Neural-network predictions for materials that may not exist

ML-DFT (r2SCAN) run on SrTiAs2O6 (R-3) (remark: without LO-TO splitting) finished: ω_max(Γ) = 825 cm^-1